Machine-learning estimates, not calculations

When Cl on O's site next to Hf on In's site in bixbyite In2O3 [Ia-3] is calculated with ML-predicted HSE06, the Eb for Fermi level at the host's own trapped hole's level (positive = bound) is -0.63 eV.
We ran surrogate HSE06 on the carbon-copper pair (C_Zr–Cu_Zr) in HfZrO₄ [Pc] (ordered alloy structure) (remark: shallow levels aren't counted) and found that its (5−/7−) transition level above the valence band is 5.37 eV.